Estimated by a model fitted to DFT

When copper gallium oxide (011̄2) covered by palladium(110) is calculated with ML-predicted r2SCAN+rVV10 (remark: this method failed a lab check: work of separation), the work per unit area to separate the interface into two free surfaces is 1.65 J m⁻². We ran ML-predicted r2SCAN+rVV10 on nickel monoboride (110) covered by sodium(100) and found that its work per unit area to separate the interface into two free surfaces is 1.77 J m⁻². When Pd₂Ge(101̄0) covered by Mo₅Ge₃(100) is calculated with ML-predicted r2SCAN+rVV10, the work per unit area to separate the interface into two free surfaces is 2.75 J m⁻². We ran ML-predicted r2SCAN+rVV10 on dirhodium phosphide (111) covered by lanthanum antimonide (100) and found that its work per unit area to separate the interface into two free surfaces is 1.91 J m⁻².